Every entry in this file is a machine-learned estimate of what the listed functional would return, not a calculated or measured result. Some random noise has been added.

As for one W atom in place of a host Al atom in the first coordination shell of the Sb-on-Al substitution in wurtzite AlN, the pair binding energy (neutral charge states, negative if unbound) with surrogate HSE06 comes out at -0.21 eV.
Modelling a pair of adjacent defects in SiGe, ordered as zinc blende (the real alloy is random) comprising Ta occupying one Si site and substitutional Be on the Si site with surrogate HSE06, one finds that the binding energy (separated minus paired, all defects neutral) is 1.1 eV.
Q: What is the surrogate HSE06 pair binding strength (energy by which the neutral pair lies below its separate neutral constituents) for one Co atom in place of a host Ga atom directly beside F occupying one As site in zinc-blende GaAs? A: about 0.57 eV.
[surrogate HSE06] The binding energy (neutral pair relative to its separate neutral parts, positive if bound) for Ti at a site normally held by Si paired with an interstitial Fe atom at nearest-neighbour distance in Si (Fd-3m) is 1.5 eV.
Estimated segregation energy (dopant energy at the best interface site minus that inside the semiconductor) for Nb6C5 (relaxed from COD 1536531) on Si(111) with a single W interstitial at the interface (remark: an idealized interface) (surrogate r2SCAN): -3.3 eV.
The segregation energy (dopant energy at the best interface site minus that inside the semiconductor) for substitutional N on the Ge site at the Ge(110) face beneath a layer of Mo3Ge (A15) (remark: an idealized interface), according to surrogate r2SCAN, is about -2.0 eV.
The predicted neutral complex binding energy for a complex of an interstitial O atom and substitutional C on the N site at nearest-neighbour separation in bulk hexagonal BN, using surrogate HSE06, is about 2.1 eV.
At the surrogate HSE06 level, the attachment energy (one extra neutral interstitial joining a neutral cluster, positive if bound) for the complex formed when the Hf interstitial joins a vacancy whose nearest neighbours include three Al in Si (Fd-3m) is about 1.4 eV.
Surrogate r2SCAN puts the work of separation (relaxed separated slabs minus the joined interface, per unit area, with the impurity on its preferred side) for the Al(001)-on-Ti-ended aluminium diboride-type TiB2(0001) interface carrying Cl at 6.3 atoms per nm² (remark: not checked against measurements) at about 0.5 J/m².
